Please note that all values here are machine-learned estimates of the indicated method's results, not actual calculations or measurements. Some random noise has been added.

The entry for the Na–N complex (Na_Ga–N_As) in GaAs records the ML-predicted HSE06 binding energy (positive if they attract) (between neutral defects) as 1.4 eV.
In this work, the total binding energy (energy released on assembling the neutral cluster from isolated neutral defects) for the vacancy-centred BS3V cluster in Si (silicon) at the ML-predicted HSE06 level is about 9.24 eV.
The interfacial dopant segregation energy that ML-predicted r2SCAN assigns to interstitial Li at the interface that Si (100) forms with Cu2As (remark: an idealized interface) is about -0.51 eV.
Estimated pairing energy (neutral pair from neutral constituents, energy released on pairing) for a pair made of Bi on the N site and a Cu interstitial defect (Bi_N–Cu_i) in wurtzite GaN (ML-predicted HSE06): 0.54 eV.
ML-predicted HSE06 puts the binding energy (positive if they attract) (between neutral defects) for the calcium-hydrogen pair (Ca_Zr–Hᵢ) in tetragonal ZrSiO₄ (I4₁/amd, tetragonal) at 5.7 eV.
This section concerns a cluster of two Ga substituted next to a vacancy in α-Ge after capturing an extra N atom between lattice sites, whose sequential binding energy (energy with which the preformed neutral cluster holds one further neutral interstitial) in ML-predicted HSE06 is about 4.5 eV.
With exchange and correlation described by ML-predicted HSE06, the E<sub>b</sub> (energy released on pairing) for neutral pair from neutral constituents for B on Mo's site next to Ti on Mo's site in 2H-MoS2 (P63/mmc) is 0.3 eV.
For the As_O-Bᵢ complex in monoclinic gallia, the binding energy Eb (> 0 is attractive) for neutral defects expected from ML-predicted HSE06 is 1.74 eV.
The predicted Eb (energy released on pairing) for neutral pair from neutral constituents for a carbon substitutional neighboring an interstitial lithium atom (C(Si)–Li(i)) in Si, using ML-predicted HSE06, is 0.08 eV.
The ML-predicted r2SCAN number for the best-site segregation energy of the a-Zr0.9Y0.1O1.95/Si (100) interface with a single Nb interstitial (remark: an idealized interface; a learned potential made the glass) is 0.1 eV.
With the ML-predicted r2SCAN functional, the work of separation (relaxed separated slabs minus the joined interface, per unit area, with the impurity on its preferred side) for Pt-terminated PtCoO2 (0001) covered first with S at a dose of 1.3e15 cm^-2 and then with Ir (111) (remark: not checked against measurements) works out to 1.4 J/m^2.
Property: relaxed separation work (lower of the values for leaving the impurity on the film or on the substrate); system: Al (001) deposited over 10.9 H atoms per square nanometre on MoSi2 (001) (remark: this method has passed no lab check, and failed one on pairs that react); ML-predicted r2SCAN+rVV10 value: about 1.0 J/m^2.
With ML-predicted r2SCAN+rVV10, the interfacial work of separation for the Mg (0001)/CaF2 (111) interface after the addition of B at 1.15 monolayer coverage (remark: this method failed a lab check: a work of adhesion's change between two substrates) is about 0.27 J/m^2.
The Eb for neutral defects (isolated defects minus complex) for V_{F}-Te_{F} in cubic calcium difluoride (Fm3̄m), according to ML-predicted HSE06, is 3.85 eV.
The table lists the ML-predicted HSE06 pair binding energy (neutral pair from neutral constituents, energy cost of separating the pair) for Ge on Zn's site next to interstitial Mn in zinc-blende ZnS (F-43m) as 1.97 eV.
Entry for a defect pair of a Nb-on-La substitution and an Au-on-La substitution in rhombohedral LaAlO₃: ML-predicted HSE06 association energy for neutral defects (energy cost of separating the pair) = 4.16 eV.
For the Ag interstitial located at the Ge (110)/CaGe boundary (remark: an idealized interface), we find the ML-predicted r2SCAN dopant segregation energy (best interface site relative to the semiconductor interior, negative if the interface is preferred) to be -1.06 eV.
Result for an extra F atom between lattice sites at the plane of contact between BaGe (relaxed from COD 2311050) and Si (111) (remark: an idealized interface), ML-predicted r2SCAN level, interface segregation energy: -3.67 eV.
